Properties predicted by machine learning (not simulated directly):

compound, space group, theory, volume-normalised absorption cross-section of a small spherical particle in water over 700–1350 nm [μm²/μm³]
intermetallic BiYPt10, Pmmm, ML-DFT-r2SCAN, 3.60
Tm2Cu2Pb, P4/mbm, ML-DFT-r2SCAN, 4.91
Pd2PtZn, Fm-3m, ML-DFT-r2SCAN, 4.02
Hf3Ga2Al, Fd-3m, ML-DFT-r2SCAN, 5.15
Ho6RhSb2 (holmium rhodium antimonide), P-62m, ML-DFT-r2SCAN, 6.72
DyRu2As2 (dysprosium ruthenium arsenide), I4/mmm, ML-DFT-r2SCAN, 6.48
CoPd6B3 (cobalt palladium boride), P6_3mc, ML-DFT-r2SCAN, 4.91
intermetallic Mg2YRu2, P4/mbm, ML-DFT-r2SCAN, 4.33
NiH2Se2, C2/m, ML-r2SCAN+rVV10, 8.08
intermetallic VFeRh4Mg2, P4/mmm, ML-DFT-r2SCAN, 2.98
Sr3InN (strontium indium nitride), Pm-3m, ML-r2SCAN+rVV10, 15.2
intermetallic Ca3Ag2Ti, P-3m1, ML-DFT-r2SCAN, 5.96
Ca2Rh5SiMo2, Cmm2, ML-DFT-r2SCAN, 4.19
Al6PtSi, Pm-3, ML-DFT-r2SCAN, 3.45
HfSc10Co8Pd4Pt3, F-43m, ML-DFT-r2SCAN, 5.04
Zr2BiSbPt4, Pmn21, ML-DFT-r2SCAN, 4.15